Output of a DFT surrogate for possibly hypothetical materials (not simulated directly).

When rhombohedral Fe2Be3Si [R-3m, #166] is calculated with ML-r2SCAN, the magnetic moment per atom is 0.000 μB/atom.